Surrogate-model predictions

We ran estimated HSE on N on O's site next to S on O's site in HfZrO4 (space group Pc) (an ordered alloy) and found that its binding energy (positive if they attract) (N_O(+3) + S_O(+2) → N_O–S_O(+5)) is 1.27 eV.
When substitutional N on the O site complexed with a Cl interstitial defect in alpha-Al2O3 is calculated with ML-estimated HSE (remark: shallow levels aren't counted), the transition level above valence band (-1/-2) is 5.16 eV.
When substitutional F on the C site complexed with substitutional Pd on the Si site in 4H-SiC (space group P6_3mc) is calculated with surrogate HSE (remark: shallow levels aren't counted), the transition level above valence band (0/-1) is 2.23 eV.
We ran ML-predicted HSE on substitutional Ca on the Hf site complexed with substitutional Mg on the Hf site in ferroelectric orthorhombic HfO2 (remark: shallow levels aren't counted) and found that its transition level above valence band (0/-2) is 1.33 eV.
When substitutional Hf on the B site complexed with substitutional Nb on the B site in BN (space group F-43m) is calculated with ML-HSE, the binding energy (positive if they attract) (between neutral defects) is 1.77 eV.
We ran estimated HSE on substitutional C on the O site complexed with substitutional C on the O site in bixbyite Y2O3 (remark: shallow levels aren't counted) and found that its transition level above valence band (0/-1) is 4.49 eV.
We ran ML-estimated HSE on substitutional In on the Mo site complexed with a Fe interstitial defect in 2H-MoS2 and found that its binding energy (positive if they attract) (In_Mo(-2) + Fe_i(+1) → In_Mo–Fe_i(-1)) is 1.08 eV.
When substitutional I on the O site complexed with a Cu interstitial defect in cubic Sc2O3 (space group Ia-3) is calculated with surrogate HSE, the binding energy (positive if they attract) (I_O(+1) + Cu_i(-1) → I_O–Cu_i(0)) is 1.02 eV.
We ran ML-HSE on a K interstitial defect complexed with a N interstitial defect in beta-Ga2O3 (space group C2/m) (remark: shallow levels aren't counted) and found that its transition level above valence band (+1/0) is 2.22 eV.
We ran surrogate r²SCAN on migration of the B interstitial in rhombohedral LaAlO3 (space group R-3c) (singly negative) and found that its migration barrier is 1.7 eV.
We ran surrogate HSE on Pd on Ge's site next to Pt on Ge's site in diamond-cubic Ge (space group Fd-3m) (remark: shallow levels aren't counted) and found that its transition level above valence band (0/-1) is 0.37 eV.
We ran ML-predicted r²SCAN on S migration by the interstitial mechanism in Si3N4 (space group P63/m) (β-phase, charge +1) and found that its migration barrier is 0.65 eV.
We ran ML-estimated HSE on a Li interstitial defect complexed with interstitial O in monoclinic ZrO2 (remark: shallow levels aren't counted) and found that its transition level above valence band (+2/+1) is 0.71 eV.
We ran ML-estimated HSE on substitutional Sn on the Sr site complexed with a C interstitial defect in tetragonal SrTiO3 and found that its binding energy (positive if they attract) (Sn_Sr(0) + C_i(0) → Sn_Sr–C_i(0)) is 1.29 eV.
When migration of the Ru interstitial in zinc-blende GaSb (space group F-43m) (net charge +4) is calculated with ML-estimated HSE, the migration barrier is 1.58 eV.
When Sb migration by the vacancy mechanism in TiO2 (space group P42/mnm) (rutile, on Ti's site, paired with a vacancy of Ti, charge -3) is calculated with surrogate HSE, the migration barrier is 2.29 eV.
We ran ML-estimated HSE on substitutional In on the Ca site complexed with substitutional Te on the F site in alpha-CaF2 and found that its binding energy (positive if they attract) (Fermi level at mid-gap) is 1.66 eV.
We ran ML-estimated HSE on substitutional N on the O site complexed with a Si vacancy defect in α-quartz SiO2 (remark: shallow levels aren't counted) and found that its transition level above valence band (+1/0) is 2.85 eV.
When substitutional Mn on the Zn site complexed with substitutional Si on the Zn site in zincite (ZnO) is calculated with surrogate HSE, the binding energy (positive if they attract) (Fermi level at mid-gap) is 0.14 eV.
When substitutional Sb on the Al site complexed with substitutional Zn on the Al site in wurtzite AlN (space group P6_3mc) is calculated with surrogate HSE, the binding energy (positive if they attract) (Fermi level at the conduction band's bottom) is -0.2 eV.
When substitutional B on the Zn site complexed with substitutional Be on the Ga site in InGaZnO4 (space group P2/m) (ordered alloy) is calculated with surrogate HSE, the binding energy (positive if they attract) (B_Zn(+1) + Be_Ga(+1) → B_Zn–Be_Ga(+2)) is 0.1 eV.
We ran estimated r²SCAN on B migration by the interstitial mechanism in YF3 (space group Pnma) (orthorhombic, charge -1) and found that its migration barrier is 1.18 eV.
We ran ML-HSE on substitutional Cl on the As site complexed with substitutional Fe on the Ga site in ZB GaAs and found that its binding energy (positive if they attract) (between neutral defects) is 1.41 eV.
We ran ML-HSE on a K interstitial defect complexed with a vanadium interstitial defect in romarchite (SnO) (remark: shallow levels aren't counted) and found that its transition level above valence band (+4/+3) is 0.2 eV.
When migration of the Se interstitial in zinc-blende InP (space group F-43m) (singly positive) is calculated with surrogate HSE, the migration barrier is 1.09 eV.
We ran estimated HSE on substitutional O on the As site complexed with a C interstitial defect in cubic BAs (space group F-43m) (remark: shallow levels aren't counted) and found that its transition level above valence band (+1/0) is 0.95 eV.
We ran ML-r²SCAN on Br migration by the interstitial mechanism in SnO2 (space group P42/mnm) (rutile, charge -1) and found that its migration barrier is 0.49 eV.
We ran ML-HSE on substitutional Nb on the In site complexed with substitutional Se on the O site in cubic In2O3 and found that its binding energy (positive if they attract) (between neutral defects) is 0.05 eV.
When a substitutional Y atom complexed with a Na interstitial defect in diamond cubic Si (space group Fd-3m) is calculated with ML-predicted HSE (remark: shallow levels aren't counted), the transition level below conduction band (+2/+1) is 1.13 eV.
We ran surrogate HSE on substitutional C on the O site complexed with interstitial O in quartz-type GeO2 (remark: shallow levels aren't counted) and found that its transition level above valence band (0/-1) is 4.64 eV.
We ran ML-estimated HSE on migration of the Sr_Zn–Vac_Zn pair in zinc-blende ZnSe (space group F-43m) (doubly negative) and found that its migration barrier is 1.72 eV.
When substitutional As on the O site complexed with a Co interstitial defect in sinoite (Si2N2O) is calculated with surrogate HSE (remark: shallow levels aren't counted), the transition level above valence band (0/-1) is 5.65 eV.